# Estimates from a network trained on simulations for known or invented materials (not simulated directly)

ML-r2SCAN and r2SCAN+rVV10 run on Cs2PoS2 in P-1 finished: static dielectric constant ε_0 = 9.2
ML-HSE run on GaSCl in I41/a finished: static dielectric constant ε_0 = 6.11
ML-r2SCAN and r2SCAN+rVV10 run on C14H16O3 in P21/m finished: static dielectric constant ε_0 = 3.71
ML-r2SCAN+U and HSE06 run on Tm2MnCrO6 in P21/c, #14 finished: static dielectric constant ε_0 = 16.4
ML-r²SCAN run on CsUP3O11 in P21/c finished: static dielectric constant ε_0 = 6.53
ML-r²SCAN run on La5WNO13 in P-4m2, #115 finished: static dielectric constant ε_0 = 16.7
ML-r2SCAN+U, with HSE06's ε∞ run on CaNdZnTaO6 in P21, #4 finished: static dielectric constant ε_0 = 23.6
ML-r2SCANh run on Rb2Li3GaO4 in Ibam, #72 finished: static dielectric constant ε_0 = 9.2
ML-PBE0 run on LiZnBO3 in P-1, #2 finished: static dielectric constant ε_0 = 6.34
ML-r2SCAN and r2SCAN+rVV10 run on BaCaP2 in P-62m finished: static dielectric constant ε_0 = 12.5
ML-r2SCANh run on Li10TaNbO10 in C2/m, #12 finished: static dielectric constant ε_0 = 19.7
ML-r2SCAN+U and HSE06 run on BaGd2SrO5 in Immm, #71 finished: static dielectric constant ε_0 = 28.9
ML-r2SCAN+U, with HSE06's ε∞ run on Ca2Al6Ge3Ru2O18 in P4/mmm, #123 finished: static dielectric constant ε_0 = 11.0
ML-r²SCAN run on Na2ScSi4O10F in I4/m, #87 finished: static dielectric constant ε_0 = 6.47
ML-r2SCAN and HSE06 run on CuZnO2 in Cmme, #67 finished: static dielectric constant ε_0 = 10.6
ML-r²SCAN run on Hf2PuO6 in P21/c, #14 finished: static dielectric constant ε_0 = 21.5
ML-r2SCANh run on Li2ZnSiTe2S2 in C2, #5 finished: static dielectric constant ε_0 = 8.0
ML-r²SCAN run on Y3AsO3 in C2/m finished: static dielectric constant ε_0 = 24.5
ML-r2SCAN+U and HSE06 run on CoCrO3 in R-3, #148 finished: static dielectric constant ε_0 = 10.3
ML-r²SCAN run on Ho4CdS7 in Cm finished: static dielectric constant ε_0 = 25.4
ML-r2SCAN and r2SCAN+rVV10 run on LiTmS2 in R-3m, #166 finished: static dielectric constant ε_0 = 17.1
ML-PBE0 run on CsTlNd4Ta2W4O24 in P-1, #2 finished: static dielectric constant ε_0 = 12.2
ML-r²SCAN run on Sc2O2(SeO4) in I41/acd, #142 finished: static dielectric constant ε_0 = 14.9
ML-r2SCAN+rVV10 and HSE06 run on Si14H14AgAl2O8 in P-1, #2 finished: static dielectric constant ε_0 = 4.92